Approximate values from a learned model for possibly hypothetical materials:

* AgZnMgAlTe<sub>4</sub> (Pc, #7): ML-r2SCAN+rVV10 bulk modulus 46.3 GPa
* δ-NbN(100) on a bcc Ta(100) substrate: ML-r2SCAN+rVV10 (remark: this method failed a lab check) work of separation 3.99 J/m²
* V8IrPd2O20 (R3m): ML-r2SCAN+U formation energy per atom -2.01 eV atom⁻¹
* Mo<sub>2</sub>NiRh (Pmmn, #59): ML-r²SCAN predicted band gap 0.00 eV
* MgS<sub>1−x</sub>Te<sub>x</sub> (x = 0.25)–Zn<sub>0.75</sub>Cd<sub>0.25</sub>S<sub>0.625</sub>Se<sub>0.375</sub> heterointerface grown on Zn<sub>0.6875</sub>Cd<sub>0.3125</sub>Se(001): ML-HSE06 + spin-orbit coupling (remark: this method failed a lab check) valence band step from Zn<sub>0.75</sub>Cd<sub>0.25</sub>S<sub>0.625</sub>Se<sub>0.375</sub> to MgS<sub>0.75</sub>Te<sub>0.25</sub> -0.01 eV
* LiFe(SeO<sub>4</sub>)F (P-1, #2): ML-r2SCAN+U predicted band gap 2.48 eV
* Si-Al-O-N glass (cation ratio Si:Al = 75:25, N/(N+O) = 0.2): ML-r²SCAN (remark: a learned potential made the glass) formation energy E<sub>f</sub> -2.51 eV atom⁻¹
* Fe<sub>9</sub>Pb<sub>2</sub>Ge<sub>7</sub> (P6/mmm, #191): ML-r2SCAN+D4 formation energy per atom 0.07 eV atom⁻¹
* Mg3HgTe4 (P-43m), Li on Mg's site: ML-r2SCAN+rVV10 with HSE06 band edges (remark: further charges may be stable) acceptor ionization energy (0/−) 0.35 eV
* Sr<sub>4</sub>TiN<sub>4</sub> (P-1, #2), 300 K: ML-r2SCAN+rVV10 monoisotopic lattice thermal conductivity 2.62 W m⁻¹ K⁻¹
* NaCHN4·H2O (Pmma): ML-r2SCAN+rVV10 effective hole mass 4.5 mₑ
* fcc elemental magnesium, dilute Ni impurity: ML-r²SCAN enthalpy of solution from the pure element 0.30 eV